Values estimated by a neural network (not first-principles results).

Calculations on Ca2PtAg2 in C2/m with ML-r2SCAN meta-GGA yield an atomisation energy per atom of 3.6 eV per atom. Calculations on tetragonal In2Sc2Co2MnTi in P-4m2, tetragonal with ML-r2SCAN meta-GGA yield an atomisation energy per atom of 4.1 eV per atom. Calculations on tetragonal RhSrO3 in I4/m, tetragonal with ML-r2SCAN meta-GGA yield an atomisation energy per atom of 5.0 eV per atom. Calculations on trigonal Ca3Sb in P-3m1, trigonal with ML-r2SCAN meta-GGA yield an atomisation energy per atom of 2.9 eV per atom. Calculations on monoclinic Bi2PtTi in Pm, monoclinic with ML-r2SCAN+rVV10 yield an atomisation energy per atom of 4.4 eV per atom. With ML-r2SCAN meta-GGA, we obtain for tetragonal SnYCa in I4/mmm, tetragonal an atomisation energy per atom of 3.9 eV per atom. With ML-r2SCAN meta-GGA, we obtain for monoclinic AuGe7O16 in C2, monoclinic an atomisation energy per atom of 4.7 eV per atom. With ML-r2SCAN meta-GGA, we obtain for tetragonal Sn8In42Lu3Ca4 in I4/mmm, tetragonal an atomisation energy per atom of 2.8 eV per atom.